Estimated by a model fitted to DFT

| crystal | method | remark | ideal work of separation [J m-2] |
|---|---|---|---|
| Na(110) on Y2SiO5(001) | ML-predicted r2SCAN+rVV10 | this method failed a lab check: a work of adhesion's change between two substrates | 0.7 |
| rock-salt InTe(111) on monoclinic Pd5B2(201) | ML-predicted r2SCAN+rVV10 | - | 2.2 |